Learned estimates of DFT results for possibly hypothetical materials (not calculations):

ML-HSE06 + SOC run on Al0.75Ga0.25As0.3125Sb0.6875–In0.875Ga0.125As0.5625P0.4375 heterointerface, pseudomorphic on InSb(001) finished: estimated energy gap of the first layer = 0.39 eV
ML-HSE06 + SOC run on Ge0.78125Si0.21875–GaP0.0625As0.9375 heterointerface, pseudomorphic on Ge(001) finished: estimated energy gap of the first layer = 0.8 eV
ML-HSE06 + SOC run on Al0.3125In0.6875As–AlSb0.6875As0.3125 heterointerface, pseudomorphic on In0.8125Ga0.1875P(001) finished: estimated energy gap of the first layer = 1.0 eV
ML-HSE06 + SOC run on Ge/In0.8125Al0.1875P0.6875Sb0.3125 on AlAs0.875Sb0.125(110) finished: estimated energy gap of the first layer = 0.47 eV
ML-HSE06 + SOC run on GaAs0.25P0.5Sb0.25–Ga0.0625Al0.9375As heterointerface, pseudomorphic on InP(001) finished: estimated energy gap of the first layer = 0.9 eV
ML-HSE06 + SOC run on Ga0.625In0.375As–InP0.4375As0.5625 heterointerface, pseudomorphic on GaAs(110) finished: estimated energy gap of the first layer = 0.8 eV
ML-HSE06 + SOC run on ZnTe0.5625S0.4375–In0.3125Al0.6875As0.875Sb0.125 heterointerface, pseudomorphic on InP(001) finished: estimated energy gap of the first layer = 1.9 eV
ML-HSE06 + SOC run on Al0.8125In0.1875As–GaSb0.6875As0.3125 heterointerface, pseudomorphic on In0.875Al0.125P(001) finished: estimated energy gap of the first layer = 1.8 eV
ML-HSE06 + SOC run on In0.3125Al0.6875N/Al0.25Ga0.75N on GaN(0001) finished: estimated energy gap of the first layer = 2.9 eV
ML-HSE06 + SOC run on In0.5625Ga0.4375As/AlAs0.25Sb0.75 on GaAs(110) finished: estimated energy gap of the first layer = 0.7 eV
ML-HSE06 + SOC run on GaAs0.125P0.5625Sb0.3125/Ge on GaAs(110) finished: estimated energy gap of the first layer = 1.4 eV
ML-HSE06 + SOC run on Zn0.1875Cd0.125Mg0.6875S/Zn0.1875Mg0.8125S0.5625Se0.4375 on In0.1875Ga0.8125As(110) finished: estimated energy gap of the first layer = 3.6 eV
ML-HSE06 + SOC run on GaAs–GaSb0.4375As0.5625 heterointerface, pseudomorphic on InAs0.375P0.625(001) finished: estimated energy gap of the first layer = 0.47 eV
ML-HSE06 + SOC run on AlP/Al0.1875Ga0.8125Sb on InAs0.8125Sb0.1875(001) finished: estimated energy gap of the first layer = 0.6 eV
ML-HSE06 + SOC run on In0.0625Ga0.9375As/In0.125Al0.875As on GaAs(110) finished: estimated energy gap of the first layer = 1.2 eV
ML-HSE06 + SOC run on GaAs0.25Sb0.75/Si0.96875Sn0.03125 on Zn0.8125Cd0.1875Se(001) finished: estimated energy gap of the first layer = 0.6 eV